README: all listed values are machine-learned estimates of what the stated method would give and should not be cited as calculations or measurements. Some random noise has been added.

Q: What is the estimated r²SCAN interfacial dopant segregation energy for an extra Au atom between lattice sites at the interface between PdSn₃ (relaxed from COD 1536193) and Si (100) (remark: an idealized interface)? A: about -3.1 eV.
The entry for substitutional Zn on the Si site at the buried interface of a-Hf₀.₇Ga₀.₃O₁.₈₅-covered SiGe₃ (001) (remark: an idealized interface; a learned potential made the glass) records the estimated r²SCAN dopant segregation energy (positive if the dopant prefers the semiconductor interior to every interface site) as -0.2 eV.
Our estimated r²SCAN estimate of the solute segregation energy (energy with the dopant at its preferred interface site less that with it in the semiconductor) for the Hf_i defect at the CoSi (FeSi type)/Ge (111) interface (remark: an idealized interface) is -3.0 eV.
The estimated r²SCAN functional places the interfacial segregation energy (energy at the preferred interface site, taking the semiconductor interior as zero) for an interface between Zr₃Au and Ge (100) containing Mg at a site normally held by Ge (remark: an idealized interface) at -2.2 eV.
Based on estimated r²SCAN, the best-site segregation energy for an interstitial Co atom at the interface of a-Y₀.₈Al₀.₂O₁.₅ on Si (100) (remark: an idealized interface; a learned potential made the glass) is estimated at -0.38 eV.
Our estimated r²SCAN estimate of the bulk-to-interface segregation energy for the In_Si substitutional defect in the interfacial region of NbNi₃ (relaxed from COD 1522733)/Si (111) (remark: an idealized interface) is -1.2 eV.
The segregation energy per dopant atom for a single Sn atom replacing Si at the interface that Si (100) forms with a-SnO₂ (remark: an idealized interface; a learned potential made the glass), according to estimated r²SCAN, is -0.04 eV.
In the estimated r²SCAN description of C at an interstitial site at the boundary between Si (100) and a film of RhGe (remark: an idealized interface), the segregation energy (minimum dopant energy over interface sites minus its energy within the semiconductor) is -1.8 eV.
The segregation energy per atom (most stable interface position minus a position inside the semiconductor) that estimated r²SCAN assigns to B substituting for Si placed at the IrGa-on-SiGe (110) interface (remark: an idealized interface) is about -0.5 eV.
Method: estimated r²SCAN; property: dopant segregation energy (positive if the dopant prefers the semiconductor interior to every interface site); structure: an extra Nb atom between lattice sites at the buried interface of NbN (rock salt)-covered Ge (100) (remark: an idealized interface); value: about -2.8 eV.
Next is the a-SiO₂/Si (100) interface with Ti at an interstitial site (remark: an idealized interface; a learned potential made the glass), where estimated r²SCAN puts the segregation energy per dopant atom at -0.2 eV.
What does estimated r²SCAN give for the segregation energy per dopant atom of In on the Si sublattice where Au₂Ga meets Si (110) (remark: an idealized interface)? -1.3 eV.
